Machine-learning estimates, not calculations

Compound; Functional; Remark; Work of separation [J/m2]
orthorhombic FeB(110) deposited on orthorhombic Sr2SnS4(100); estimated r2SCAN+rVV10; this method failed a lab check: work of separation; 0.69
hexagonal ZrB2(11-20) deposited on tetragonal AgYTe2(101); estimated r2SCAN+rVV10; this method failed a lab check: work of separation; 1.7
L12 CuAu3(100) deposited on monoclinic HfTe3(001); estimated r2SCAN+rVV10; -; 1.19
P6/mmm FeSn(20-21) on Pm-3m LuMg(110); estimated r2SCAN+rVV10; -; 2.28
Mo(110) on top of Al-terminated Ti2AlC(0001) (211 MAX structure); estimated r2SCAN+rVV10; this method has passed no lab check, and failed one on pairs that react; 4.54
tetragonal AlInP2(112) [zincblende (110)] deposited on cubic La2O3(110); estimated r2SCAN+rVV10; -; 1.72
monoclinic Ir4Si5(001) deposited on bcc Na(100); estimated r2SCAN+rVV10; -; 1.46
Fm-3m Ir2P(110) on F-43m InSb(100); estimated r2SCAN+rVV10; this method failed a lab check: work of separation; 1.96
P4/nmm PrOI(001) on R3m BaTiO3(11-20); estimated r2SCAN+rVV10; -; 0.27
delafossite PtCoO2(11-20) deposited on orthorhombic AuSn4(010); estimated r2SCAN+rVV10; -; 1.73
P63/mmc NiAs(10-11) on Fm-3m Pt(110); estimated r2SCAN+rVV10; -; 3.31
tetragonal TiGa3(112) deposited on rhombohedral Sb2Te3(0001); estimated r2SCAN+rVV10; this method failed a lab check: work of separation; 0.77